Machine-learning estimates, not calculations

surrogate HSE06 run on zinc-blende SiGe in F-43m, F on Si's site next to P on Si's site, an ordered alloy finished: binding energy (positive if they attract) (F_Si(-1) + P_Si(+1) → F_Si–P_Si(0)) = 0.8 eV
ML-predicted HSE06 run on α-quartz SiO2, Ba occupying one Si site immediately neighbouring the B_Si substitutional defect (remark: shallow levels aren't counted) finished: -2/-3 level, VBM-referenced = 4.98 eV
estimated HSE06 run on monoclinic HfO2, Zr replacing a Hf atom beside B in place of one Hf atom finished: binding energy of the pair in charge state +1 = 0.08 eV
ML-HSE06 run on 4H-SiC in P63mc, first-neighbour pair formed by a single As atom replacing Si and the Pd-on-C substitution finished: binding energy in the neutral charge state = 2.36 eV